| formula | symmetry | theory | remark | result |
|---|---|---|---|---|
| Co2PtIn | Fm-3m | ML-r²SCAN | without LO-TO splitting | top optical phonon 206 cm⁻¹ |
| BaSnS2 | Pnma, #62 | ML-r²SCAN+rVV10 | - | mean electron mass 0.53 electron masses |
| CoAl(110) bonded to Mo2C(101) | - | ML-r²SCAN+rVV10 | this method failed a lab check | work of separation 3.66 J/m² |
| Ni4V2O9 | P-3c1 | ML-r²SCAN+U | - | mean electron mass 5.6 electron masses |